Estimated by a model fitted to DFT

| Formula | Case | Functional | Equilibrium binding energy at mid-gap [eV] |
|---|---|---|---|
| m-HfO2 | Li substituting for Hf directly beside substitutional Y on the Hf site | estimated HSE06 | -0.45 |